Output of a DFT surrogate for materials that may not exist (not first-principles results)

HgRh2Se4 (Fd-3m)
functional: ML-r2SCAN+U and HSE06
ε_∞: 14

a-HfO2 covered by TiCo
functional: ML-DFT-r2SCAN
remark: a learned potential made the glass
unrelaxed W_sep: 3.4 J/m²

Y3Au2 on InP(110)
functional: ML-DFT-r2SCAN
energy per unit interface area: -1.6 J/m²

Cr3Ga on Si(110), with interfacial La
functional: ML-r2SCAN with HSE06 band edges
remark: this method failed a lab check
electron barrier height: 0.3 eV

Ga2Si9Te28Se61 glass (at.%)
functional: ML-r2SCAN+D3
remark: a learned potential made the glass
estimated gap without tail states: 1.3 eV

Sr2Al4SbSn3 (P-4m2)
functional: ML-DFT-r2SCAN
estimated E_gap: 0.0 eV

ZnKSb (Pnma)
functional: ML-r2SCAN+rVV10
estimated E_gap: 0.9 eV

amorphous Si40La35Ta25 oxynitride with 40% N
functional: ML-DFT-r2SCAN
remark: a learned potential made the glass
estimated energy gap including band tails: 2.8 eV

thallium(III) sulfide(10-14) slab (R-3m)
functional: ML-r2SCAN+rVV10
ionization potential (IP): 5.6 eV

ZnN2H4Te (P21), neutral point defect V_N, in the nitrogen-rich limit
functional: ML-DFT-r2SCAN
E_f: 2.1 eV

Ra3MgF6 (P6mm)
functional: ML-DFT-r2SCAN
estimated E_gap: 0.5 eV

Sc2Sb on CdSe(000-1)
functional: ML-DFT-r2SCAN
energy per unit interface area: -1.4 J/m²

Rb3SrHfV3N8 (Cmce)
functional: ML-DFT-HSE06
estimated E_gap: 2.1 eV

SrLaCaTaO6 (Pc), 300 K
functional: ML-DFT-r2SCAN
monoisotopic lattice thermal conductivity: 2.2 W/m·K

V3Pd on GaN(000-1)
functional: ML-r2SCAN with HSE06 band edges
remark: this method failed a lab check
electron barrier height: 1.1 eV

As35Te39Se26 glass (at.%)
functional: ML-r2SCAN with HSE06's shift
remark: a learned potential made the glass; this method failed a lab check
estimated Tauc gap: 0.9 eV

Ho3Ag2Cu9 (Immm), neutral point defect V_Ag, in the silver-rich limit
functional: ML-DFT-r2SCAN
E_f: 1.1 eV

K2NaVCl6 (Fm-3m)
functional: ML-r2SCAN+U+rVV10
hole effective mass m_p*: 6 m0

amorphous Ta72Mo28 oxynitride with 12% N
functional: ML-r2SCAN+rVV10
remark: a learned potential made the glass
per-atom formation energy: -2.7 eV/atom

Pd16S7 (I-43m)
functional: ML-DFT-r2SCAN
resistivity ρ at 300 K: 195 μΩ cm

ErPt3 on AlGaAs2(110)
functional: ML-DFT-r2SCAN
energy per unit interface area: 0.4 J/m²

Mg7Nb7Ru3Rh18 (R3m), (01-15) surface
functional: ML-DFT-r2SCAN
surface energy γ: 2.3 J/m²

K4Hf5O12 (P-3m1)
functional: ML-DFT-r2SCAN
ion-clamped dielectric constant (r²SCAN): 3.7

amorphous Al10Ge3Te61S26
functional: ML-DFT-r2SCAN
remark: a learned potential made the glass
DC dielectric constant: 26